A fitted model's guesses (not simulated directly):

## Sr-Mg-In compound SrMg3In9 [C2/m, monoclinic]
ML-r2SCAN results
Re εr at 633 nm wavelength: -28.8

## TiZn7Pt4Au24 [I4/mmm]
ML-r2SCAN results
estimated band-gap energy (incl. SOC): 0.00 eV

## Fe(110) on Ta2O5(100) (B-type pentoxide structure)
ML-r2SCAN+rVV10 results
remark: this method failed a lab check
Young contact angle θY: 114 degrees

## Ba3HgSb2O9 [P-1]
ML-r2SCAN results
electron Fröhlich coupling constant: 2.16

## perovskite YVO3 [Pnma, orthorhombic]
ML-r2SCAN+U results
maximum on-site magnetic moment: 1.51 Bohr magnetons

## Mn3MoIr4Ru2Rh2 [P-42m, tetragonal]
ML-r2SCAN results
elastic constant C11: 485 GPa

## CsAtF2 [R-3m, rhombohedral]
ML-r2SCAN with spin–orbit coupling results
α (VB spin splitting): 0.0000 eV Å

## In0.1875Al0.0625Ga0.75As/Si1−xGex (x = 0.875), coherently strained to (001)-oriented GaAs
ML-HSE06 with spin–orbit coupling results
estimated band gap of In0.1875Al0.0625Ga0.75As: 1.11 eV